Machine-learning estimates, not calculations

the PtSi(101)/TlInTe2(100) interface was studied in estimated r²SCAN+rVV10 (remark: this method failed a lab check: work of separation), where its work of separation equals 0.9 J/m2.
the Be(10-11)/cubic C(111) interface was studied in estimated r²SCAN+rVV10 (remark: this method failed a lab check: work of separation), where its work of separation equals 5 J/m2.
Within estimated r²SCAN+rVV10, the TiSb2(112)/BaSiO3(001) interface (remark: this method failed a lab check: work of separation) is found to have a work of separation of 1.2 J/m2.
Within estimated r²SCAN+rVV10, the Cu2ZnSiTe4(103)/AlN(0001)A interface is found to have a work of separation of 1.1 J/m2.
Within estimated r²SCAN+rVV10, the Hf(10-10)/SrMg2As2(10-11) interface (remark: this method failed a lab check: work of separation) is found to have a work of separation of 1.6 J/m2.
the Ti2N(110)/Ca3AsN(110) interface was studied in estimated r²SCAN+rVV10 (remark: this method failed a lab check: work of separation), where its work of separation equals 2.1 J/m2.
the Hf3Si2(100)/RbHoO2(0001) interface was studied in estimated r²SCAN+rVV10 (remark: this method failed a lab check: work of separation), where its work of separation equals 0.4 J/m2.
Within estimated r²SCAN+rVV10, R-3m PtCoO2(0001) on P63/mmc ScTe(10-13) is found to have a work of separation of 4.4 J/m2.
Within estimated r²SCAN+rVV10, Pnnm CuSe2(001) on I41/amd YPO4(110) (remark: this method failed a lab check: work of separation) is found to have a work of separation of 0.4 J/m2.
the interface between Fe(110) and PdSi(011) (MnP structure) was studied in estimated r²SCAN+rVV10 (remark: this method has passed no lab check, and failed one on pairs that react), where its work of separation equals 3.5 J/m2.
the Mo2GaC(10-10)/NdSb(100) interface was studied in estimated r²SCAN+rVV10, where its work of separation equals 1.3 J/m2.
the CrO2(110)/Ca2Si(011) interface was studied in estimated r²SCAN+rVV10 (remark: this method failed a lab check: work of separation), where its work of separation equals 2.8 J/m2.